Values estimated by a neural network for possibly hypothetical materials (not first-principles results):

With ML-r2SCAN+rVV10, we obtain for amorphous TiO1.634N0.244 (remark: a learned potential made the glass) a formation energy of -3.04 eV per atom.